{"formula": "Ru2Ba7Se2", "sg": "Imm2", "xc": "ML-PBEsol", "formation enthalpy [eV per atom]": -0.59}
{"formula": "a-Si65N26O9 (2.475 g/cm3)", "xc": "ML-r2SCAN+rVV10", "remark": "a learned potential made the glass", "energy of formation from the elements [eV per atom]": -0.69}